Crystal; Theory; Remark; Work of adhesion (at most twice the metal's surface energy) [J/m²]
Na (110) bonded to AlN (10−10); ML-r2SCAN+rVV10; this method failed a lab check; 0.53